Surrogate-model predictions for real and hypothetical materials:

ordered Li<sub>0.8</sub>K<sub>0.2</sub>F in R-3m / ML-r2SCAN, quasi-harmonic to first order / mean linear thermal expansion coefficient at 300 K from r2SCAN 32.4 ×10⁻⁶ K⁻¹
Sr5Au3 in P63/mcm / ML-r2SCAN / average linear thermal expansion coefficient at 300 K 18.5 ×10⁻⁶ K⁻¹
In<sub>2</sub>C<sub>2</sub>O<sub>7</sub> in C2/m / ML-r2SCAN, quasi-harmonic to first order / mean linear thermal expansion coefficient at 300 K from r2SCAN 4.6 ×10⁻⁶ K⁻¹
ScAsO<sub>4</sub> in C222<sub>1</sub> / ML-r2SCAN, quasi-harmonic to first order / mean linear thermal expansion coefficient at 300 K from r2SCAN 3.5 ×10⁻⁶ K⁻¹
ordered MgTe<sub>0.5</sub>S<sub>0.5</sub> in P-1 / ML-r2SCAN+rVV10 / average linear thermal expansion coefficient at 300 K 8.5 ×10⁻⁶ K⁻¹
ZrFe15Pt40 in P1 / ML-r2SCAN, quasi-harmonic to first order / mean linear thermal expansion coefficient at 300 K from r2SCAN 9.4 ×10⁻⁶ K⁻¹
Tl<sub>2</sub>Y<sub>2</sub>PaSe<sub>6</sub> in C2/m / ML-r2SCAN+rVV10 / average linear thermal expansion coefficient at 300 K 13.8 ×10⁻⁶ K⁻¹
MgAuGa<sub>2</sub> in P4/mmm / ML-r2SCAN, quasi-harmonic to first order / mean linear thermal expansion coefficient at 300 K from r2SCAN 23.4 ×10⁻⁶ K⁻¹
Ba2 O6 Pa1 Sc1 in C2/m, #12 / ML-r2SCAN / average linear thermal expansion coefficient at 300 K 8.5 ×10⁻⁶ K⁻¹
Nb<sub>2</sub>Ni<sub>2</sub>SnIr in P4/mmm / ML-r2SCAN, quasi-harmonic to first order / mean linear thermal expansion coefficient at 300 K from r2SCAN 9.0 ×10⁻⁶ K⁻¹
Mg<sub>4</sub>BeS<sub>5</sub> in I4/m / ML-r2SCAN, quasi-harmonic to first order / mean linear thermal expansion coefficient at 300 K from r2SCAN 16.5 ×10⁻⁶ K⁻¹
MgAl<sub>3</sub>SiN<sub>5</sub> in P2<sub>1</sub> / ML-r2SCAN / average linear thermal expansion coefficient at 300 K 3.4 ×10⁻⁶ K⁻¹
Ti<sub>4</sub>Co<sub>7</sub>Ga<sub>6</sub> in Im-3m / ML-r2SCAN / average linear thermal expansion coefficient at 300 K 11.2 ×10⁻⁶ K⁻¹
LaIn<sub>3</sub>S<sub>6</sub> in P-4m2 / ML-r2SCAN+rVV10, quasi-harmonic to first order / mean linear thermal expansion coefficient at 300 K from r2SCAN 9.0 ×10⁻⁶ K⁻¹
AlGa3Sb4 in P-43m / ML-r2SCAN+rVV10 / average linear thermal expansion coefficient at 300 K 5.9 ×10⁻⁶ K⁻¹
MgCo2Si6Ni3 in Imm2 / ML-r2SCAN / average linear thermal expansion coefficient at 300 K 9.7 ×10⁻⁶ K⁻¹
ZrCoSb in F-43m / ML-r2SCAN, quasi-harmonic to first order / mean linear thermal expansion coefficient at 300 K from r2SCAN 7.9 ×10⁻⁶ K⁻¹
Y<sub>4</sub>BiAs<sub>3</sub>O<sub>16</sub> in P-1 / ML-r2SCAN, quasi-harmonic to first order / mean linear thermal expansion coefficient at 300 K from r2SCAN 5.8 ×10⁻⁶ K⁻¹
Ti<sub>2</sub>ON<sub>2</sub> in P1 / ML-r2SCAN, quasi-harmonic to first order / mean linear thermal expansion coefficient at 300 K from r2SCAN 6.8 ×10⁻⁶ K⁻¹
SBr<sub>3</sub>Cl in Pmn2<sub>1</sub> / ML-r2SCAN+rVV10, quasi-harmonic to first order / mean linear thermal expansion coefficient at 300 K from r2SCAN 31.0 ×10⁻⁶ K⁻¹
Y<sub>3</sub>GaP<sub>4</sub>O<sub>15</sub> in P-1 / ML-r2SCAN, quasi-harmonic to first order / mean linear thermal expansion coefficient at 300 K from r2SCAN 6.6 ×10⁻⁶ K⁻¹
Zr5V3S12 in P4332 / ML-r2SCAN / average linear thermal expansion coefficient at 300 K 9.4 ×10⁻⁶ K⁻¹
IrInGe in P4/nmm / ML-r2SCAN / average linear thermal expansion coefficient at 300 K 11.3 ×10⁻⁶ K⁻¹
Er<sub>2</sub>FeC<sub>4</sub> in Ibam / ML-r2SCAN / average linear thermal expansion coefficient at 300 K 6.9 ×10⁻⁶ K⁻¹
HfReSi in Pnma / ML-r2SCAN / average linear thermal expansion coefficient at 300 K 5.9 ×10⁻⁶ K⁻¹
Ba<sub>2</sub>Sr<sub>8</sub>C<sub>32</sub>F<sub>15</sub> in P-3m1 / ML-r2SCAN, quasi-harmonic to first order / mean linear thermal expansion coefficient at 300 K from r2SCAN 11.1 ×10⁻⁶ K⁻¹
ordered Cd<sub>0.75</sub>Mg<sub>0.25</sub>Te in P-43m / ML-r2SCAN+rVV10 / average linear thermal expansion coefficient at 300 K 4.9 ×10⁻⁶ K⁻¹
LuBi3O6 in I-4 / ML-r2SCAN, quasi-harmonic to first order / mean linear thermal expansion coefficient at 300 K from r2SCAN 10.5 ×10⁻⁶ K⁻¹
ordered Zr<sub>0.125</sub>Ti<sub>0.875</sub>N in Fm-3m / ML-r2SCAN / average linear thermal expansion coefficient at 300 K 7.6 ×10⁻⁶ K⁻¹
FeAs in Pnma / ML-r2SCAN, quasi-harmonic to first order / mean linear thermal expansion coefficient at 300 K from r2SCAN 12.3 ×10⁻⁶ K⁻¹
BaAu<sub>2</sub>O<sub>4</sub> in I4<sub>1</sub>/a / ML-r2SCAN / average linear thermal expansion coefficient at 300 K 8.0 ×10⁻⁶ K⁻¹
TbFe4P12 in Im-3 / ML-r2SCAN+rVV10, quasi-harmonic to first order / mean linear thermal expansion coefficient at 300 K from r2SCAN 7.6 ×10⁻⁶ K⁻¹